Estimated by a model fitted to DFT

ML-r²SCAN+rVV10 gives the ThRh3(111)/SrIn2O4(100) interface (remark: this method failed a lab check: work of separation) a W_sep of 2.59 J/m². ML-r²SCAN+rVV10 predicts that the Tl(0001)/GeO2(110) (rutile type) interface (remark: this method failed a lab check: a work of adhesion's change between two substrates) has a W_sep of 0.74 J/m². ML-r²SCAN+rVV10 predicts that the YPt2(100)/ScRh3(100) interface has a W_sep of 3.91 J/m². ML-r²SCAN+rVV10 predicts that Fm-3m Co(111) on Pm-3m CsPbF3(100) (remark: this method failed a lab check: work of separation) has a W_sep of 0.67 J/m². ML-r²SCAN+rVV10 predicts that P-3m1 SnSe2(0001) on I-42d MgGeP2(110) has a W_sep of 0.26 J/m². ML-r²SCAN+rVV10 predicts that the NbRuSb(110)/cubic PbTiO3(110) interface has a W_sep of 2 J/m². ML-r²SCAN+rVV10 predicts that the Na(110)/Hf3Si2(100) interface has a W_sep of 1.17 J/m². ML-r²SCAN+rVV10 predicts that P63/mmc Cd(10-10) on P4/mbm Nb3B2(100) has a W_sep of 2.65 J/m². ML-r²SCAN+rVV10 gives the SrHg(100)/Ti3InN(100) interface a W_sep of 1.73 J/m². ML-r²SCAN+rVV10 gives the YB2(10-11)/Ni3Si(111) interface a W_sep of 3.31 J/m². ML-r²SCAN+rVV10 predicts that the V6Si5(011)/YSi(010) interface has a W_sep of 2.51 J/m². ML-r²SCAN+rVV10 predicts that Fd-3m LiZn(111) on P-6m2 WC(10-11) has a W_sep of 2.68 J/m². ML-r²SCAN+rVV10 predicts that the NdB6(111)/LiGa(111) interface has a W_sep of 1.16 J/m². ML-r²SCAN+rVV10 predicts that the Cd(0001)/Ta2Ni(211) interface has a W_sep of 2.57 J/m². ML-r²SCAN+rVV10 predicts that the RuAl(110)/IrGe(001) interface has a W_sep of 3.28 J/m². ML-r²SCAN+rVV10 gives the Cu3Al(001)/Bi2SiO5(110) interface (remark: this method failed a lab check: work of separation) a W_sep of 2.04 J/m². ML-r²SCAN+rVV10 predicts that Cu(001) on HfC(110) (rock salt structure) (remark: this method has passed no lab check, and failed one on pairs that react) has a W_sep of 3.58 J/m². ML-r²SCAN+rVV10 gives the Mo2C(101)/K3Bi(0001) interface (remark: this method failed a lab check: work of separation) a W_sep of 1.11 J/m². ML-r²SCAN+rVV10 gives the NdCd(100)/BaCO3(001) interface (remark: this method failed a lab check: work of separation) a W_sep of 1.01 J/m². ML-r²SCAN+rVV10 predicts that the FeCo(110)/ScRh3(100) interface has a W_sep of 4.44 J/m². ML-r²SCAN+rVV10 predicts that the AlB2(0001)/TiSe2(0001) interface has a W_sep of 0.83 J/m². ML-r²SCAN+rVV10 gives the Cs2O(10-14)/ZnSe(100) interface a W_sep of 1.02 J/m². ML-r²SCAN+rVV10 predicts that the NiAs(10-11)/CaH2(001) interface (remark: this method failed a lab check: work of separation) has a W_sep of 1.72 J/m². ML-r²SCAN+rVV10 predicts that Cmcm ScGe(010) on P42/mnm MgF2(110) (remark: this method failed a lab check: work of separation) has a W_sep of 0.58 J/m².